Estimated by a model fitted to DFT

Crystal  Method  Remark  Ideal work of separation (W_sep) [J m-2]
bcc Ta(110)/orthorhombic AuSn₄(110) interface  ML-predicted r²SCAN+rVV10  -  2.87
Pbam Ti9Se2(010) on R-3m BaNiF6(10-10)  ML-predicted r²SCAN+rVV10  this method failed a lab check: work of separation  4.1
P63/mmc Os(0001) on Pm-3m NbO(100)  ML-predicted r²SCAN+rVV10  -  5.06
monoclinic As₂Te₃(001)/hexagonal SrIn₂P₂(0001) interface  ML-predicted r²SCAN+rVV10  -  0.99